Machine-learning estimates for real and hypothetical materials (not first-principles results):

At the ML-HSE06 on a learned potential's paths level, Be migration by the vacancy mechanism in BeZn2Ga6O12 in Pmmm (charge: 2, path: the easiest) shows a migration barrier of 1.8 eV.
At the ML-r²SCAN level, GdZn4CuNi2Au16 in P1 shows a resistivity at 300 K of 18 μΩ cm.
According to ML-r²SCAN+rVV10, Ca2LaBiO6 in P2_1/c has an estimated band gap of 2.6 eV.
At the ML-r²SCAN+rVV10 level, the (0001) KInZrCl6 surface in P-31c shows a surface energy of 0.1 J/m².
At the ML-r²SCAN level, K6O(SO4)2 in Fm-3m (for T = 300 K) shows an isotopically pure lattice thermal conductivity of 1.0 W/(m K).
At the ML-r²SCAN+U level, Hf4Ni3Hg3WO16 in Pmma shows a hole mass of 4 m_e.
At the ML-r²SCAN level, a neutral nitrogen vacancy defect in AlTiNS2 in Pm (μ_N at the N-rich limit) shows a formation energy of 3.4 eV.
According to ML-r²SCAN, NbO(VO4) in P4/n has a hole mass of 2.4 m_e.
According to ML-r²SCAN, Fe21CoSi8Rh3Au7 in Pnma has a formation energy of -0.2 eV per atom.
According to ML-r²SCAN, Zn3InN3 in I4_1/amd has an estimated band gap of 0.0 eV.
According to ML-r²SCAN, GdMg2Zn14InO19 in P63/mmc has a static dielectric constant of 11.
According to ML-r²SCAN+rVV10 with HSE06 band edges, C2/m CuAl(001) on a R-3m KPrS2(10-14) substrate (remark: this method failed a lab check; 4f levels left out) has an electron barrier of 0.7 eV.